Machine-learning estimates, not calculations

crystal & method & remark & ideal work of separation [J m⁻²] \\
\hline
iron (110) coating on ditungsten carbide (101) (ζ-Fe2N type) & ML-estimated r2SCAN+rVV10 & this method has passed no lab check, and failed one on pairs that react & 4.69 \\
film of Pd20Te7 (01-12) on NdSF (001) & ML-estimated r2SCAN+rVV10 & this method failed a lab check: work of separation & 1.01 \\
Ga(010) on PtSi(111) (MnP structure) & ML-estimated r2SCAN+rVV10 & this method has passed no lab check, and failed one on pairs that react & 2.18 \\
film of platinum (100) on hafnium triselenide (001) & ML-estimated r2SCAN+rVV10 & this method failed a lab check: work of separation & 1.73 \\
scandium (0001) coating on N-terminated ditantalum nitride (11−21) (ε-Fe2N type) & ML-estimated r2SCAN+rVV10 & this method has passed no lab check, and failed one on pairs that react & 3.73 \\
film of tin (100) on cesium auride (110) & ML-estimated r2SCAN+rVV10 & this method failed a lab check: work of separation & 0.7 \\
Pm-3m YPt3(100) on Pnma SrSnO3(010) & ML-estimated r2SCAN+rVV10 & this method failed a lab check: work of separation & 3.65 \\
Pm-3m CsHgF3(100) on R-3 ScCl3(0001) & ML-estimated r2SCAN+rVV10 & - & 0.27 \\